Learned estimates of DFT results (not simulated directly).

Task: estimate the ML-r2SCAN+rVV10 result for AlInAs2 (100) [P-4m2] [zincblende (110)]/PbTe (110) [Fm-3m].
Answer: shortest distance across the interface 2.69 Å